These calculated values have been blurred a little, so none is exact

Task: estimate the approximate hybrid DFT (HSE06) result for an In dopant on a Ga site neighboring a missing Ga atom (InGa–VGa) in beta-gallium oxide (remark: In_Ga–v_Ga can rearrange into a lower defect).
Answer: (-1/-2) charge transition level above the VBM 2.1 eV

Task: estimate the approximate DFT (r2SCAN) result for Sb migration by the interstitial mechanism in SiGe (F-43m) (ordered zinc-blende, charge +1) (remark: In r2SCAN a form with the displaced host atom further from the guest, or the host further rearranged, lies up to 0.2 eV below the lowest compact form; In r2SCAN the search met a form with two or more host atoms on other elements' sites, 1.3 eV under the path's top).
Answer: Em (3D) 1.33 eV

Q: What does approximate hybrid DFT (HSE06) give for a Be dopant on an Al site neighboring a Ca dopant on an Al site (BeAl–CaAl) in aluminum nitride?
A: The (0/-1) charge transition level above the VBM is 1.23 eV.

Task: estimate the approximate hybrid DFT (HSE06) result for a P dopant on a Si site neighboring a missing C atom (PSi–VC) in β-silicon carbide.
Answer: pair binding energy for P_Si[+1] + v_C[0] → (P_Si–v_C)[+1] (isolated defects minus complex) 0.63 eV

Task: estimate the approximate hybrid DFT (HSE06) result for a C dopant on an O site neighboring a K interstitial defect (C_O–Kᵢ) in alpha-quartz silica.
Answer: pair binding energy for C_O[-2] + Kᵢ[+1] → (C_O–Kᵢ)[-1] (isolated defects minus complex) 3.28 eV

Q: What does approximate hybrid DFT (HSE06) give for a Si dopant on a Hf site neighboring an Y dopant on a Hf site (SiHf–YHf) in monoclinic hafnium oxide (P2₁/c) (remark: some electrons of Si_Hf–Y_Hf(-2) may be the host's own)?
A: The (-1/-2) charge transition level above the VBM is 5.67 eV.

Task: estimate the approximate DFT (r2SCAN) result for F diffusing interstitially in zinc selenide (-1 charge state).
Answer: Em (3D) 1.42 eV

Task: estimate the approximate hybrid DFT (HSE06) result for a C dopant on an O site neighboring a Zr dopant on an In site (CO–ZrIn) in bixbyite indium oxide (remark: C_O–Zr_In(+7) may not be converged; the host may rearrange around C_O–Zr_In(+5); C_O–Zr_In(+5) may not be converged).
Answer: (+7/+5) charge transition level above the VBM 1.05 eV

Q: What does approximate DFT (r2SCAN) give for K diffusing interstitially in HZO (Pc) (ordered ferroelectric, +1 charge state)?
A: The E_mig along [0 0 1] is 1.52 eV.

Task: estimate the approximate DFT (r2SCAN) result for Pd migration by the interstitial mechanism in ZrSiO4 (I41/amd) (zircon-type, charge +2).
Answer: E_mig along [0 0 1] 0.48 eV

Q: What does approximate hybrid DFT (HSE06) give for a W dopant on an In site neighboring a missing In atom (WIn–VIn) in IGZO (P2/m) (chemically ordered alloy) (remark: W_In(+3) may not be converged)?
A: The pair binding energy for W_In[+3] + v_In[-3] → (W_In–v_In)[0] (isolated defects minus complex) is 3.56 eV.

Q: What does approximate hybrid DFT (HSE06) give for an As substitutional (AsC) in diamond (carbon)?
A: The (+1/0) charge transition level above the VBM is 5.16 eV.

Q: What does approximate hybrid DFT (HSE06) give for a Hf dopant on a La site neighboring a Si dopant on a La site (HfLa–SiLa) in A-type lanthanum oxide (remark: the host may rearrange around Hf_La–Si_La(+5))?
A: The pair binding energy for Hf_La[+1] + Si_La[+1] + 3 h⁺ → (Hf_La–Si_La)[+5] (isolated defects minus complex) is 1.26 eV.

Q: What does approximate hybrid DFT (HSE06) give for an Al dopant on a Si site neighboring a H interstitial defect (Al_Si–Hᵢ) in disilicon dinitride oxide (Cmc2₁)?
A: The (0/-2) charge transition level below the CBM is 2.22 eV.

Task: estimate the approximate DFT (r2SCAN) result for vacancy-assisted diffusion of substitutional Mg on Ni sites in nickel monosilicide (Pnma) (orthorhombic) (remark: 2 of the search's elastic bands or relaxations gave no result, which could hide a lower path).
Answer: E_mig along [0 1 0] 3.19 eV

Q: What does approximate hybrid DFT (HSE06) give for an Al dopant on a Ga site neighboring a F interstitial defect (Al_Ga–Fᵢ) in gallium nitride (remark: Al_Ga–F_i can rearrange into a lower defect; F_i can rearrange into a lower defect)?
A: The pair binding energy for p-type limit, EF = Ev (isolated defects minus complex) is 0.34 eV.

Q: What does approximate DFT (r2SCAN) give for vacancy-assisted diffusion of substitutional Be on B sites in boron arsenide (F4̄3m) (zinc-blende, -4 charge state) (remark: The guest and the vacancy have formal charges of one sign, so they may repel, and be kept together only by the definition; In r2SCAN a form with the empty site further from the guest, or the host further rearranged, lies up to 0.3 eV below the lowest compact form; The r2SCAN search in 216 sites also met a path whose top is at only about 3.1 eV)?
A: The Em (3D) is 3.43 eV.

Q: What does approximate hybrid DFT (HSE06) give for a Si dopant on a Ga site neighboring a missing P atom (SiGa–VP) in gallium phosphide (remark: Si_Ga–v_P can rearrange into a lower defect; v_P can rearrange into a lower defect)?
A: The pair binding energy for Si_Ga[+1] + v_P[-2] → (Si_Ga–v_P)[-1] (isolated defects minus complex) is 0.96 eV.

Q: What does approximate hybrid DFT (HSE06) give for a La dopant on an Al site neighboring a Si dopant on an Al site (LaAl–SiAl) in α-alumina?
A: The pair binding energy for La_Al[0] + Si_Al[+1] → (La_Al–Si_Al)[+1] (isolated defects minus complex) is 0.32 eV.

Q: What does approximate hybrid DFT (HSE06) give for In on Cd's site next to interstitial H in zinc-blende CdTe (F-43m)?
A: The pair binding energy for In_Cd[+1] + Hᵢ[+1] → (In_Cd–Hᵢ)[+2] (isolated defects minus complex) is -0.49 eV.

Task: estimate the approximate hybrid DFT (HSE06) result for B on N's site next to C on N's site in h-BN (P63/mmc).
Answer: pair binding energy for B_N[0] + C_N[-1] → (B_N–C_N)[-1] (isolated defects minus complex) 0.26 eV

Q: What does approximate hybrid DFT (HSE06) give for a Ca dopant on a Zr site neighboring a missing O atom (CaZr–VO) in m-zirconia?
A: The pair binding energy for n-type limit, EF = Ec (isolated defects minus complex) is -0.02 eV.

Q: What does approximate hybrid DFT (HSE06) give for Fe diffusing interstitially in YAG (Ia3̄d) (garnet, +3 charge state, unpaired electrons: 5)?
A: The Em (3D) is 0.86 eV.

Task: estimate the approximate hybrid DFT (HSE06) result for an Al dopant on a Si site neighboring a Mg dopant on a Si site (AlSi–MgSi) in β-silicon nitride (P6₃/m).
Answer: pair binding energy for Al_Si[0] + Mg_Si[0] → (Al_Si–Mg_Si)[0] (isolated defects minus complex) 0.27 eV

Q: What does approximate hybrid DFT (HSE06) give for a N dopant on an O site neighboring a missing O atom (NO–VO) in cuprite cuprous oxide?
A: The (0/-1) charge transition level above the VBM is 0.16 eV.

Task: estimate the approximate DFT (r2SCAN) result for K diffusing interstitially in zinc telluride (+1 charge state) (remark: The lowest form's or the saddle's largest moves, in the smaller cell and then in HSE06, add up to over 0.8 Å, so HSE06's value is less sure).
Answer: Em (3D) 1.07 eV

Q: What does approximate DFT (r2SCAN) give for vacancy-assisted diffusion of substitutional O on Ge sites in germanium (neutral) (remark: At the lowest form or the saddle a carrier is only weakly bound, and spreads over much of the supercell)?
A: The Em (3D) is 1.03 eV.

Task: estimate the approximate hybrid DFT (HSE06) result for a B dopant on a Mg site (BMg) in magnesium oxide.
Answer: (+1/0) charge transition level above the VBM 5.33 eV

Q: What does approximate hybrid DFT (HSE06) give for Ga on Si's site next to Te on Si's site in diamond cubic Si (Fd-3m)?
A: The pair binding energy for neutral pair from neutral constituents (isolated defects minus complex) is 1.84 eV.

Q: What does approximate hybrid DFT (HSE06) give for a vacancy of O next to a vacancy of O in rutile SnO2 (P42/mnm)?
A: The pair binding energy for EF = Ev + Eg/2 (isolated defects minus complex) is -0.36 eV.

Task: estimate the approximate hybrid DFT (HSE06) result for O on As's site next to interstitial H in zinc-blende AlAs (F-43m).
Answer: (+2/0) charge transition level above the VBM 0.28 eV

Task: estimate the approximate hybrid DFT (HSE06) result for a missing F atom neighboring a H interstitial defect (v_F–Hᵢ) in calcium fluoride (Fm3̄m).
Answer: pair binding energy for v_F[+1] + Hᵢ[+1] → (v_F–Hᵢ)[+2] (isolated defects minus complex) -0.82 eV